These calculated values have been blurred a little, so none is exact

Compound, Space group, Case, Functional, Result
zirconium orthosilicate, I41/amd, Y replacing Zr adjacent to Al replacing Si (YZr–AlSi), approximate HSE06, pair binding energy (energy released on pairing) for Al_Si[0] + Y_Zr[−1] → (Al_Si–Y_Zr)[−1] -0.28 eV
silicon, -, Ni in an interstitial position adjacent to a substitutional S impurity (Ni_i–S_Si), approximate HSE06, donor ionization energy (0/+1) 0.38 eV